Neither calculated nor measured, every value below is a machine-learned model's estimate of what the named method would find. Some random noise has been added.

If ML-predicted HSE06 is used for interstitial B with an extra C atom between lattice sites as its nearest neighbour in wurtzite BeO, the resulting neutral binding energy (referenced to the two isolated neutral defects, positive if pairing is favoured) is 5.1 eV.
The entry for Cr at an interstitial site at the interface of Nb on Si(110) (remark: an idealized interface) records the ML-predicted r2SCAN bulk-to-interface segregation energy as -2.9 eV.
Property: segregation energy (negative when the best interface site is more stable than a site inside the semiconductor); system: an interface between BeAu (relaxed from COD 1510595) and Si(001) containing Sb at a site normally held by Si (remark: an idealized interface); ML-predicted r2SCAN value: about -1.3 eV.
The ML-predicted r2SCAN prediction for the dopant segregation energy (best interface site relative to the semiconductor interior, negative if the interface is preferred) of an extra Zn atom between lattice sites at the buried interface of Yb (fcc)-covered Ge(110) (remark: an idealized interface) is -3.00 eV.
Checked the ML-predicted r2SCAN+rVV10 work of separation after relaxation for a layer of Ir(001) on a substrate of Li2CO3(001) (zabuyelite structure) with C at 1/2 monolayer coverage sandwiched between them (remark: this method failed a lab check: a work of adhesion's change between two substrates) and got 0.52 J/m².
For substitutional Sn on the Si site in the first coordination shell of a single Mn atom replacing N in orthorhombic Si2N2O, the binding energy (cost of moving the two defects far apart, all species neutral) at the ML-predicted HSE06 level of theory is 1.2 eV.
For reference, the ML-predicted HSE06 pair binding strength (energy by which the neutral pair lies below its separate neutral constituents) for the first-neighbour pair formed by interstitial Ru and Fe substituting for Ce in fluorite CeO2 is about 3.74 eV.
We report the ML-predicted r2SCAN+rVV10 work of adhesion (energy per area to part the interface into relaxed surfaces, leaving the impurity where the energy is lower) for Na2O(111) (antifluorite structure) covered first with O at a dose of 3.3e14 cm^-2 and then with Tl(0001) (remark: this method failed a lab check: a work of adhesion's change between two substrates) as 0.5 J/m2.
ML-predicted r2SCAN puts the work of separation for ZrN(001) (rock salt structure) coated with Li(110), with 4.8e14 B atoms per square centimetre at the boundary (remark: not checked against measurements) at 1.7 J/m².
According to ML-predicted r2SCAN, the relaxed film-substrate work of separation for Os(0001) bonded to δ-MoN-type MoN(10-10) with 1.3e15 O atoms per square centimetre in between (remark: not checked against measurements) equals 1.2 J/m².
Next is SiGe (F-43m) with Co on the Si sublattice sitting right next to S at a site normally held by Si, where ML-predicted HSE06 puts the pair binding energy (energy of the isolated neutral defects minus that of the neutral pair) at about 1.67 eV.
The entry for Si on the Ge sublattice at the boundary between Ge(110) and a film of AuGa (remark: an idealized interface) records the ML-predicted r2SCAN interfacial segregation energy as about 0.2 eV.
For the Hf5Si3/Ge(001) interface with interstitial Co (remark: an idealized interface), the solute segregation energy (energy with the dopant at its preferred interface site less that with it in the semiconductor) at the ML-predicted r2SCAN level of theory is -2.1 eV.
What does ML-predicted r2SCAN+rVV10 give for the impurity-modified work of separation of Sb(0001) in contact with C-ended ζ-Fe2N-type W2C(110) across an interface containing 3.3 atoms/nm² of O (remark: this method has passed no lab check, and failed one on pairs that react)? 1.08 J/m2.
For Sc2O3 with As at a site normally held by O sitting right next to the N_O substitutional defect, we find the ML-predicted HSE06 binding energy (separated minus paired, all defects neutral) to be 0.4 eV.
ML-predicted r2SCAN work of separation (relaxed separated slabs minus the joined interface, per unit area, with the impurity on its preferred side) for the Li(110)/anti-CdI2-type Ta2C(0001) interface with 1.4e15 atoms/cm² of N (remark: not checked against measurements): 4.0 J/m².
Result for CuPd(110) on rutile-type RuO2(100) with H at a coverage of 2/3 ML where the two meet (remark: not checked against measurements), ML-predicted r2SCAN level, relaxed adhesion energy (work per area to split the interface, minimized over which surface keeps the impurity): about 1.3 J/m2.
With ML-predicted r2SCAN, the bulk-to-interface transfer energy (dopant energy at the best interface site minus that in the semiconductor) for a substitutional Zn atom at the TiPt3/Si(110) interface (remark: an idealized interface) is -2.3 eV.
